Estimates for ideal, clean interfaces

I-42m Cu2HgSiTe4(001) on I41/amd ZrSiO4(110) was studied in ML-predicted r2SCAN+rVV10, where its work of interfacial separation equals 0.35 J/m².
SrBi2O4(100) on ZnSnSb2(110) was studied in ML-predicted r2SCAN+rVV10, where its work of interfacial separation equals 0.4 J/m².
Co2B(101) on MnSb(10-10) was studied in ML-predicted r2SCAN+rVV10, where its work of interfacial separation equals 2.75 J/m².
Pm-3m Cu3Au(110) on Fm-3m Cu(100) was studied in ML-predicted r2SCAN+rVV10, where its work of interfacial separation equals 3.4 J/m².
Pnnm RuP2(101) on Cmce LaOS(201) was studied in ML-predicted r2SCAN+rVV10, where its work of interfacial separation equals 1.22 J/m².
P21/c MoO2(10-1) on I4/mcm Ta5Si3(101) was studied in ML-predicted r2SCAN+rVV10, where its work of interfacial separation equals 3.28 J/m².
Pa-3 RuTe2(100) on I41/a CaWO4(101) was studied in ML-predicted r2SCAN+rVV10, where its work of interfacial separation equals 0.34 J/m².
Ni3Se2(10-11) on K(100) was studied in ML-predicted r2SCAN+rVV10, where its work of interfacial separation equals 1.09 J/m².
P-43n Ag3PO4(110) on Fm-3m SnF3(110) was studied in ML-predicted r2SCAN+rVV10, where its work of interfacial separation equals 0.55 J/m².
PtSn2(110) on V2O5(001) was studied in ML-predicted r2SCAN+rVV10 (remark: this method failed a lab check: work of separation), where its work of interfacial separation equals 0.68 J/m².
Within ML-predicted r2SCAN+rVV10, Fm-3m NaCl(100) on Pnnm In4Se3(010) is found to have a work of interfacial separation of 0.17 J/m².
NbIr(110) on NbB(111) was studied in ML-predicted r2SCAN+rVV10, where its work of interfacial separation equals 5.47 J/m².
Within ML-predicted r2SCAN+rVV10, FeNi(101) on InP(110) (remark: this method failed a lab check: work of separation) is found to have a work of interfacial separation of 2.06 J/m².
CrSb(10-10) on WSe2(0001) was studied in ML-predicted r2SCAN+rVV10 (remark: this method failed a lab check: work of separation), where its work of interfacial separation equals 0.28 J/m².
Within ML-predicted r2SCAN+rVV10, C2/m CuAl(001) on Fm-3m SrF2(111) (remark: this method failed a lab check: work of separation) is found to have a work of interfacial separation of 0.6 J/m².
Within ML-predicted r2SCAN+rVV10, a Cu(111) coating on TaC(001) (rock salt type) (remark: this method has passed no lab check, and failed one on pairs that react) is found to have a work of separation (WoS) of 2.5 J/m².
Within ML-predicted r2SCAN+rVV10, NdMg2(110) on KLaTe2(01-12) (remark: this method failed a lab check: work of separation) is found to have a work of interfacial separation of 0.96 J/m².
Within ML-predicted r2SCAN+rVV10, a Ca(111) coating on N-terminated MoN(11−20) (δ-MoN type) (remark: this method has passed no lab check, and failed one on pairs that react) is found to have a work of separation (WoS) of 2.64 J/m².
TbMg(100) on Fe3O4(100) was studied in ML-predicted r2SCAN+rVV10, where its work of interfacial separation equals 3.72 J/m².
R-3m Sb(0001) on P6/mmm TiB2(10-11) was studied in ML-predicted r2SCAN+rVV10, where its work of interfacial separation equals 1.1 J/m².
Within ML-predicted r2SCAN+rVV10, Pbcn FeAl3Si2(100) on F-43m ScNiSb(100) (remark: this method failed a lab check: work of separation) is found to have a work of interfacial separation of 2.09 J/m².
Ir(110) on ZrRu(111) was studied in ML-predicted r2SCAN+rVV10, where its work of interfacial separation equals 5.59 J/m².
Within ML-predicted r2SCAN+rVV10, a Cd(0001) coating on TiSi(001) (FeB type) (remark: this method has passed no lab check, and failed one on pairs that react) is found to have a work of separation (WoS) of 1.58 J/m².
Within ML-predicted r2SCAN+rVV10, SrTl(111) on Bi2Te2Se(0001) (remark: this method failed a lab check: work of separation) is found to have a work of interfacial separation of 0.9 J/m².